Rough figures, taken from calculations and perturbed at random

monoclinic HfO2, Al occupying one Hf site with F substituting for O as its nearest neighbour | approximate HSE06 (remark: the host may rearrange around Al_Hf–F_O(+2); the host may rearrange around Al_Hf(+1)) | binding energy (positive if they attract) (Al_Hf(+1) + F_O(+1) → Al_Hf–F_O(+2)): -0.01 eV
beta-Ga2O3 (space group C2/m), In on Ga's site next to interstitial O | approximate HSE06 (remark: the host may rearrange around In_Ga–O_i(+2)) | binding energy for In_Ga(0) + O_i(+1) + h⁺ → In_Ga–O_i(+2): 0.34 eV
diamond cubic Si, nearest-neighbour pair of Al occupying one Si site and the V_Si defect | approximate HSE06 | binding energy (attraction positive) for Al_Si(-1) + v_Si(+1) → Al_Si–v_Si(0): 1.55 eV
wurtzite GaN (space group P63mc), complex of an O atom occupying a N site and the N vacancy | approximate HSE06 | fixed-charge binding energy for O_N(+1) + v_N(-1) → O_N–v_N(0): 1.16 eV
bixbyite In2O3 (space group Ia-3), nearest-neighbour configuration of the Hf_In substitutional defect and the O monovacancy | approximate HSE06 | charge-conserving binding energy for Hf_In(+1) + v_O(+2) → Hf_In–v_O(+3): -0.81 eV
β-Si3N4 (space group P63/m), single Ge atom replacing Si next to one H atom in an interstitial position | approximate HSE06 | binding energy (Fermi level at mid-gap): 0.18 eV